At the ML-r2SCAN+rVV10 level, amorphous Al53Sr25Bi14La8 oxide (remark: a learned potential made the glass) shows a density of 4.7 g/cm³.

At the ML-r2SCAN with hybrid band edges level, amorphous Si1O0.8N0.8 on SiGe3 (remark: a learned potential made the glass; this method failed a lab check) shows an electron barrier of 3.1 eV.

At the ML-HSE06 level, TlCr(SO4)2 [P-3] shows a predicted band gap of 4.9 eV.

At the ML-r2SCAN level, Lu2Th(GeN2)5 [Pmmm, orthorhombic] shows a predicted band gap of 1.6 eV.

At the ML-r2SCAN+rVV10 level, In5S5Cl [P21/m, monoclinic] shows a formation energy of -0.8 eV per atom.

According to ML-r2SCAN+U, RbSr2Cr2F11 [I4/mmm, tetragonal] has a shear modulus of 25 GPa.

According to ML-HSE06 with spin–orbit coupling, the interface of Al0.6875Ga0.3125Sb with InAs0.125P0.875, (110) orientation, at the in-plane lattice constant of In0.5Al0.5P (remark: this method failed a lab check) has an electron barrier from the first layer into the second of 0.0 eV.

At the ML-r2SCAN level, Ho on InGaAs2(001) shows an interface energy of -3.6 J/m².